Surrogate-model predictions

cubic tetrairon nitride (111) deposited on monoclinic Nb6C5(021); estimated r²SCAN+rVV10; work of separation per unit area: 3.88 J/m²
osmium(0001) bonded to niobium nitride (001) (rock salt type); estimated r²SCAN+rVV10 (remark: this method has passed no lab check, and failed one on pairs that react); interface separation energy: 3.81 J/m²
fcc gold(100) deposited on cubic TiIr3(110); estimated r²SCAN+rVV10; work of separation per unit area: 3.64 J/m²
P-3m1 PdTe2(0001) on R-3m CuRhO2(10-14); estimated r²SCAN+rVV10 (remark: this method failed a lab check: work of separation); work of separation per unit area: 1.02 J/m²
lanthanum(001) bonded to gallium oxide (11−20) (corundum structure); estimated r²SCAN+rVV10 (remark: this method failed a lab check: a work of adhesion's change between two substrates); interface separation energy: 3.05 J/m²
fcc cobalt(110) deposited on rhombohedral RbHoS2(10-14); estimated r²SCAN+rVV10 (remark: this method failed a lab check: work of separation); work of separation per unit area: 1.45 J/m²
L12 ThRh3(110) deposited on rhombohedral Pd20Te7(01-12); estimated r²SCAN+rVV10; work of separation per unit area: 3.31 J/m²
orthorhombic platinum silicide (011) deposited on wurtzite copper(I) iodide (10-10); estimated r²SCAN+rVV10 (remark: this method failed a lab check: work of separation); work of separation per unit area: 0.84 J/m²
tetragonal platinum(II) sulfide (100) deposited on cubic cesium hexachloroplatinate (111); estimated r²SCAN+rVV10; work of separation per unit area: 0.67 J/m²
cubic cesium bromide (110) deposited on chalcopyrite magnesium germanium arsenide (001); estimated r²SCAN+rVV10; work of separation per unit area: 0.31 J/m²
fcc palladium(111) deposited on hexagonal molybdenum monocarbide (10-10); estimated r²SCAN+rVV10; work of separation per unit area: 4.57 J/m²
tantalum(110) bonded to Sc-terminated scandium diboride (0001) (aluminium diboride type); estimated r²SCAN+rVV10 (remark: this method has passed no lab check, and failed one on pairs that react); interface separation energy: 3.59 J/m²